Estimates, from a fitted model

# ML-estimated forbidden gap [electron volts]; ML-estimated mean atomic volume [Å³]; ML-estimated modulus of rigidity [GPa]; ML-estimated bulk modulus B [GPa]
CsSmP2S6 is 3.0 25.8 12.1 23.3
NaBrO2 is 3.0 16.29 12.4 24.9
O10Sb5Ta is 3.2 15.56 32.7 45.2
LiZn2AuO4 is 2.3 11.31 44.4 115
Gd3Mg0.5Si0.9Al0.1S7 is 2.8 21.3 32.2 71
Fe3K6O20Se6 is 2.6 15.41 20.7 46.1
Be9Hf3Sn2Se19 [C2/c, No. 15] is 1.4 21.1 27.7 49.5
FeSiN2 is 2.0 10.37 107 200
Ba0.95Sr0.05Y2PtO5 is 2.9 13.91 65 151
Cs2NaBiBr6 is 2.6 37.1 8.8 16.5
CsPF6 is 10.0 16.95 6.2 11.7
Zn0.96Ni0.04O is 3.3 11.94 43.9 143
Cu2Sn0.6Si0.4S3 is 1.4 19.14 29.4 76
Zn0.94Co0.06F2 is 6.9 11.58 38.1 106
RbNa2BS3 is 3.5 24.2 9.3 19.1
PrLiSe2 [P21/c, No. 14] is 2.4 24.1 27.1 44.7
Ca5B3O9H is 6.3 11.85 37.9 87
Zn6Se0.6S4.4Br2 is 2.9 21.8 22.0 44.5
Yb0.8Y0.2NbO4 is 4.7 11.99 72 172
ScNb2AsO5 is 1.1 13.00 64 143
Cr2H2PbO8 is 2.3 12.66 16.9 38.7
RbCr5PbO9 is 2.0 11.79 66 149
YbGa16.5B49.5 is 1.2 9.91 98 144
K8.2Cs0.8Bi13S24 is 1.3 28.0 18.5 33.5